(112)-oriented Ba1 Cl1 Fe1 O4 Sr2 surface (I4/mcm), from the bulk band edges by ML-hybrid DFT (HSE06) → ionization potential 4.59 eV
KCrV2O7 (P2/c), (210) surface, from the bulk band edges by ML-hybrid DFT (HSE06) → ionization potential 7.81 eV
(001)-oriented CrZr2O4·2H2O surface (C2/c), from the bulk band edges by ML-r2SCAN+U+rVV10 → ionization potential 3.16 eV
(10-11)-oriented ordered Ba8.5Ca0.5BiSb6 surface (P-3m1), from the bulk band edges by ML-hybrid DFT (HSE06) → ionization potential 3.21 eV